Surrogate-model predictions

P6/mmm LaCu2(10-10) on P-6m2 GaSe(0001) | surrogate r2SCAN+rVV10 (remark: this method failed a lab check: work of separation) | ideal work of separation (W_sep): 0.75 J/m²
ZrB2 (0001) [P6/mmm] on CoSn2 (100) [I4/mcm] | surrogate r2SCAN+rVV10 | ideal work of separation (W_sep): 2.94 J/m²
PdCoO2 (01−12) covered by Ti (0001) | surrogate r2SCAN+rVV10 (remark: this method has passed no lab check, and failed one on pairs that react) | separation work: 4.93 J/m²
RbBr (100) [Fm-3m] on Gd3NbO7 (010) [Cmcm] | surrogate r2SCAN+rVV10 | ideal work of separation (W_sep): 0.53 J/m²
BaTe (100) [Fm-3m] on HfO2 (100) [P4_2/nmc] | surrogate r2SCAN+rVV10 | ideal work of separation (W_sep): 0.58 J/m²
AlAs (110) [F-43m] on TlI (001) [Cmcm] | surrogate r2SCAN+rVV10 | ideal work of separation (W_sep): 0.55 J/m²
SrMnO3 (111) [Pm-3m] on K2Se (111) [Fm-3m] | surrogate r2SCAN+rVV10 | ideal work of separation (W_sep): 0.96 J/m²
P63/mmc Pr(0001) on Pm-3m CoAl(110) | surrogate r2SCAN+rVV10 | ideal work of separation (W_sep): 2.9 J/m²
P42/mnm TaO2(100) on Pm-3m YAg(110) | surrogate r2SCAN+rVV10 | ideal work of separation (W_sep): 1.88 J/m²
ZrSi2 (010) [Cmcm] on Ni3Sn4 (100) [C2/m] | surrogate r2SCAN+rVV10 | ideal work of separation (W_sep): 3.1 J/m²
MgPSe3 (0001) [R-3] on Ca4Bi2O (001) [I4/mmm] | surrogate r2SCAN+rVV10 | ideal work of separation (W_sep): 0.39 J/m²
Zr5Ge3 (10-10) [P6_3/mcm] on LaCu2 (10-11) [P6/mmm] | surrogate r2SCAN+rVV10 | ideal work of separation (W_sep): 2.67 J/m²
P63/mmc Tm(0001) on R-3m KNdTe2(0001) | surrogate r2SCAN+rVV10 (remark: this method failed a lab check: work of separation) | ideal work of separation (W_sep): 0.38 J/m²
Ta2C (0001) [P-3m1] on AlN (0001)B [P6_3mc] | surrogate r2SCAN+rVV10 (remark: this method failed a lab check: work of separation) | ideal work of separation (W_sep): 4.35 J/m²
K(110) on N-ended TaN(11−21) (ε-TaN structure) | surrogate r2SCAN+rVV10 (remark: this method has passed no lab check, and failed one on pairs that react) | separation work: 1.33 J/m²
I4/mmm Ba4Sb2O(001) on Pmc21 AlGaN2(100) [wurtzite (11-20)] | surrogate r2SCAN+rVV10 | ideal work of separation (W_sep): 1.06 J/m²